According to ML-r²SCAN with hybrid band edges, the Al$_{2}$Si$_{2}$O$_{7}$/Ge$_{7}$Sn interface (remark: a learned potential made the glass; this method failed a lab check) has a conduction-band offset ΔE$_{c}$ (Al$_{2}$Si$_{2}$O$_{7}$ minus Ge$_{7}$Sn) of 4.14 eV.